Output of a DFT surrogate for materials that may not exist:

AuPt3Y4 (Pmm2, orthorhombic) was studied in ML-r²SCAN, where its elastic modulus c13 equals 81 GPa.
Within ML-r²SCAN, SrTi9Cu26 (P-4m2) is found to have an elastic modulus c13 of 97 GPa.
C10H14N3NaO5S (P-1, triclinic) was studied in ML-r2SCAN+rVV10, where its elastic modulus c13 equals 14 GPa.
NiCoLa (C2/m, monoclinic) was studied in ML-r²SCAN, where its elastic modulus c13 equals 56 GPa.
ZnV2F12 (P-1, triclinic) was studied in ML-r2SCAN+rVV10, where its elastic modulus c13 equals 15 GPa.
YNPd4In2 (R-3m) was studied in ML-r²SCAN, where its elastic modulus c13 equals 93 GPa.
Within ML-r²SCAN, Be3B8O6N6 (Pmm2) is found to have an elastic modulus c13 of 45 GPa.
Within ML-r²SCAN, GaAg9S6 (R3, rhombohedral) is found to have an elastic modulus c13 of 52 GPa.